Neural-network predictions for possibly hypothetical materials (not first-principles results):

Crystal  Symmetry  Functional  Interband contribution to ε2 at 0.75 eV
tetragonal TaV2W2Co10  I4/mmm  ML-r²SCAN  48.5
tetragonal Ca2NiPd3Ge4  P-4m2  ML-r²SCAN  50.5
monoclinic CoAuSi2  P21/m  ML-r²SCAN  17.1
Lu4B3N4  P6mm  ML-r²SCAN  9.0
Ga3Ni4In4  I-43m  ML-r²SCAN  26.3
tetragonal LaCa2MgAu4  P-4m2  ML-r²SCAN  47.1
Sr6IrGa2  P-62m  ML-r²SCAN  34.9
Y5ThAs6  C2/m  ML-r²SCAN  0.94
hexagonal Ta2Ni12P7  P-6  ML-r²SCAN  54
tetragonal Hf2TiAu  P4/mmm  ML-r²SCAN  51.1
monoclinic CaPtCdGa  C2/m  ML-r²SCAN  45.1
tetragonal DyNbGaNi4  P42/mmc  ML-r²SCAN  41.9
YCo5Sb  P4/mmm  ML-r²SCAN  45.6
Ca8MgAgPd10  Cm  ML-r²SCAN  45.0
Ba3V3In4Au  Pm  ML-r²SCAN  29.8
monoclinic V2Rh3Co3  Pm  ML-r²SCAN  46.9
trigonal Lu2Zn4NiPd12  P-3  ML-r²SCAN  57
tetragonal CaAg2Zn9  I41/amd  ML-r²SCAN  72
tetragonal Y2Ir  I4/mmm  ML-r²SCAN  28.9
monoclinic Ni8Ag2Sn  C2/m  ML-r²SCAN  59
tetragonal Fe2Co4ZnGa  P4/mmm  ML-r²SCAN  12.2
tetragonal Y2Ir3PdNi4  P-4m2  ML-r²SCAN  65
orthorhombic Ca2Ir3Al9  Cmcm  ML-r²SCAN  33.1
orthorhombic Zn2CrO4  Imma  ML-r²SCAN+U+rVV10  5.6
tetragonal Zr2PtSb8  P4/mmm  ML-r²SCAN  58
hexagonal Zn2In3Ga2  P63/mmc  ML-r²SCAN  126
rhombohedral BaMgPtAl  R3m  ML-r²SCAN  34.7
rhombohedral YMg2AgAu4  R-3m  ML-r²SCAN  57
LaAu3In  Cmcm  ML-r²SCAN  56
rhombohedral Sc8Ge3NS3  R-3m  ML-r²SCAN  21.6
tetragonal Ti2Cu3  P4/nmm  ML-r²SCAN  28.1
rhombohedral YPtAl4In2  R-3m  ML-r²SCAN  31.2